Properties predicted by machine learning for known or invented materials:

1. YMn3Sm4O12 (R3): ML-r2SCAN+U and HSE06 ε_inf 5.01